Rough figures, taken from calculations and perturbed at random.

The predicted segregation energy per defect for the S-doped Ru (10-13) GB (substitutional, loose + tight sites, 2× cell), using approximate r2SCAN, is -0.87 eV.
Estimated shift of the electron barrier for the a-Ti0.62(Si,Ge)0.38/Si0.5Ge0.5 junction (sample 4) with one Ge atom of the amorphous film (site 6, next to 7 Ti and 2 Si) replaced by S (approximate HSE06 (VASP, unrelaxed, k points: 2)): about -0.14 eV.
Turning to Cd on the Ga site next to As on the N site (CdGa–AsN) in GaN (remark: As_N–Cd_Ga can rearrange into a lower defect), the approximate r2SCAN lowest energy found relative to the nearest pair (charge -1, 3.73 Å apart) amounts to about -0.6 eV.
For the hole barrier from the first layer into the second of the InAs1−xPx (x = 0.75)/InxAl1−xP (x = 0.9375) interface (substrate: InP(001)), approximate HSE06 with spin–orbit coupling yields about 0.27 eV.
The approximate HSE06 prediction for the segregation energy (from the interior of Al0.5Ga0.5As) of Cu as an interstitial at the interface of Al0.5Ga0.5As on GaAs(001) (1.56×10¹⁴ per cm²) is about 0.0 eV.
We report the approximate r2SCAN lowest energy found relative to the nearest pair (charge +3, 4.57 Å apart) for Si on the Zn site next to Cl on the O site (SiZn–ClO) in ZnO as -0.81 eV.
The approximate r2SCAN+rVV10 with HSE06 band edges number for the conduction offset (film less substrate) of V2O5(001) [P21/m] on CdSe(10-10) [P63mc] is -0.54 eV.
Method: approximate r2SCAN; property: binding energy (positive if they attract) (Mg_Si(-2) + P_Si(+1) → Mg_Si–P_Si(-1)); structure: P on the Si site next to Mg on the Si site (PSi–MgSi) in α-quartz SiO2 (No. 154); value: 2.35 eV.
Method: approximate HSE06; property: top of the highest hop in which the guest moves; structure: the Ca–vacancy pair moving on the Al sublattice in corundum Al2O3 (No. 167, charge state -4) (remark: 2 of the search's elastic bands or relaxations gave no result, which could hide a lower path; The guest and the vacancy have formal charges of one sign, so they may repel, and be kept together only by the definition); value: 2.02 eV.
In approximate HSE06, the binding energy (positive if they attract) (between neutral defects) associated with Ti on the Hf site next to Sr on the Hf site (TiHf–SrHf) in ordered Hf0.5Zr0.5O2 (No. 7, an ordered alloy) (remark: the host may rearrange around Sr_Hf–Ti_Hf(0)) is about 0.5 eV.
With the approximate HSE06 functional, the migration barrier (in all three dimensions) for migration of the As interstitial in ZnTe (charge state -1) works out to 0.42 eV.
For Zn(0001) deposited on YAlO3(100) (orthorhombic perovskite structure) (remark: this method failed a lab check: a work of adhesion's change between two substrates), the approximate r2SCAN+rVV10 work of separation is 0.82 J/m².
